Estimated by a model fitted to DFT

[surrogate HSE] monoclinic HfO2, O_{i}–Lu_{Hf}: binding energy (positive if they attract) (between neutral defects) = 1.04 eV